Estimates for ideal, clean interfaces

- Fm$\bar{3}$m NaI(100)/P4$_2$/mnm TiO$_2$(100): estimated r2SCAN+rVV10 work of interfacial separation 0.4 J/m²
- I4/mmm WSi$_2$(110)/Fm$\bar{3}$m CeO$_2$(111): estimated r2SCAN+rVV10 (remark: this method failed a lab check: work of separation) work of interfacial separation 1.7 J/m²